These calculated values have been blurred a little, so none is exact.

The association energy (positive = bound) for Va_{O}[+2] + Va_{Zr}[−2] -> (Va_{O}-Va_{Zr})[0] that approximate HSE06 assigns to a vacancy of O next to a vacancy of Zr in HfZrO4 (Pc, an ordered alloy) (remark: the host may rearrange around v_O–v_Zr(0); v_Zr can rearrange into a lower defect) is 2.09 eV.
Using approximate HSE06, we find that the association energy (positive = bound) for EF at midgap for a N dopant on an O site complexed with the H interstitial (N_{O}–H_{i}) in cubic Sc2O3 (Ia-3, No. 206) is about 1.5 eV.
The table lists the approximate PBE0 association energy (positive = bound) for C_{Si}[0] + Ge_{Si}[0] -> (C_{Si}-Ge_{Si})[0] for a C dopant on a Si site complexed with a Ge dopant on a Si site (CSi–GeSi) in alpha-quartz SiO2 as 0.24 eV.
Next is a Be dopant on a B site complexed with a Be dopant on a B site (BeB–BeB) in h-BN (P63/mmc, No. 194), where approximate PBE0 puts the association energy (positive = bound) for Be_{B}[−1] + Be_{B}[−1] -> (Be_{B}-Be_{B})[−2] at -0.96 eV.
In the case of Ga on Zr's site next to La on Zr's site in monoclinic ZrO2 (P21/c), the association energy (positive = bound) for Ga_{Zr}[−1] + La_{Zr}[−1] -> (Ga_{Zr}-La_{Zr})[−2] from approximate r2SCAN is 0.7 eV.
If approximate r2SCAN is used for a C dopant on an O site complexed with a Sn dopant on a Si site (CO–SnSi) in α-quartz SiO2 (remark: C_O–Sn_Si(+2) may not be converged; the host may rearrange around C_O–Sn_Si(+2)), the resulting association energy (positive = bound) for C_{O}[+2] + Sn_{Si}[0] -> (C_{O}-Sn_{Si})[+2] is about 2.60 eV.
The approximate HSE06 data give the association energy (positive = bound) for C_{O}[0] + Va_{O}[0] -> (C_{O}-Va_{O})[0] for C on O's site next to a vacancy of O in alpha-quartz SiO2 (P3221) (remark: C_O–v_O(0) has rearranged away from the named sites) as about 0.45 eV.
As for a Ba dopant on a Hf site complexed with a vacant O site (BaHf–VO) in monoclinic HfO2, the association energy (positive = bound) for Ba_{Hf}[−2] + Va_{O}[+2] -> (Ba_{Hf}-Va_{O})[0] with approximate PBE0 comes out at about 3.16 eV.
